Surrogate-model predictions for known or invented materials:

Calculations on a pair of La_Ir and Ir_La antisite defects in Ir3La3Si2 [Pnma] (charge: 0) with ML-r2SCAN yield a close anti-site pair energy of 3.47 eV.

Calculations on a pair of Sb_Tb and Tb_Sb antisite defects in terbium diantimonide [P6/mmm] (charge: 0) with ML-r2SCAN yield a close anti-site pair energy of 2.85 eV.

Calculations on a pair of Ag_Sb and Sb_Ag antisite defects in Ag3SbS4 [I-42m] (charge: 0) with ML-r2SCAN yield a close anti-site pair energy of 2.38 eV.

Calculations on a pair of Ca_Cu and Cu_Ca antisite defects in Pd2CuCa2 [Immm] (charge: 0) with ML-r2SCAN yield a close anti-site pair energy of 1.81 eV.

Calculations on a pair of Cu_Ni and Ni_Cu antisite defects in Cu3Ni [Pm-3m] (charge: 0) with ML-r2SCAN yield a close anti-site pair energy of -0.06 eV.

Calculations on a pair of Ca_Ge and Ge_Ca antisite defects in olivine-type calcium orthogermanate (charge: 0) with ML-r2SCAN yield a close anti-site pair energy of 3.98 eV.

Calculations on the V–Sb exchange defect in vanadium antimonate [C2/c] (charge: 0) with ML-r2SCAN yield a close anti-site pair energy of 2.54 eV.

Calculations on a pair of Cu_Ti and Ti_Cu antisite defects in Cu4GaTi2LiTe8 [P-31c] (charge: 0) with ML-r2SCAN yield a close anti-site pair energy of 1.10 eV.

Calculations on a pair of Al_B and B_Al antisite defects in B2Al4O9 [P-3c1] (charge: 0) with ML-r2SCAN yield a close anti-site pair energy of 2.08 eV.

With ML-r2SCAN+rVV10, we obtain for a pair of Rb_Np and Np_Rb antisite defects in NpRb5S6 [C2/m] (charge: 0) a close anti-site pair energy of 2.86 eV.

With ML-r2SCAN, we obtain for a pair of Al_Pd and Pd_Al antisite defects in Al2Pd6Ba3 [Im-3m] (charge: 0) a close anti-site pair energy of 1.27 eV.

With ML-r2SCAN, we obtain for a pair of Cu_Sn and Sn_Cu antisite defects in SnCuSr [P63/mmc] (charge: 0) a close anti-site pair energy of 0.95 eV.